Machine-learning estimates, not calculations

formula  symmetry  system  functional  remark  result
3C-SiC  -  Au on C's site next to B on Si's site  surrogate HSE06  shallow levels aren't counted  thermodynamic charge transition level (0/-1) from the valence band 1.52 eV
CuAu-I ordered InGaAs2  P-4m2  complex of substitutional Lu on the In sublattice and Mo replacing a Ga atom, an ordered alloy  ML-estimated HSE06  shallow levels aren't counted  ε(+1/0) referenced to the valence band edge 0.48 eV
wurtzite AlN  P63mc  As substituting for N adjacent to the Ge-on-Al substitution  ML-HSE06  shallow levels aren't counted  +2/+1 level, VBM-referenced 0.55 eV
silicon  -  N_i-Ni_i complex  ML-predicted HSE06  shallow levels aren't counted  +1/0 ionization level above the VBM 0.5 eV
alpha-quartz SiO2  P3221  F_i-Na_i pair  ML-HSE06  shallow levels aren't counted  E(0/-2) − E_VBM 7.52 eV
monoclinic HfO2  -  complex of Be replacing a Hf atom and a Ti atom occupying a Hf site  ML-predicted HSE06  shallow levels aren't counted  transition level above valence band (+2/+1) 0.31 eV
cubic GaP  -  S on P's site next to Ti on Ga's site  surrogate HSE06  shallow levels aren't counted  transition level for +2/+1 relative to the VBM 0.32 eV
theta-Al2O3  -  C substituting for O and the Y_Al substitutional defect side by side  ML-HSE06  shallow levels aren't counted  energy of the +3/+2 transition above the valence band top 1.82 eV